{"compound": "triclinic K5Fe2Cu25O40", "space_group": "P-1, #2", "method": "ML-r2SCAN+U", "magnetisation [T]": 0.078}
{"compound": "Ca2OSe", "space_group": "Cmc21", "system": "at 300 K", "method": "ML-DFT (r2SCAN)", "four phonon percent of heat carrying phonons scattering": 9.0}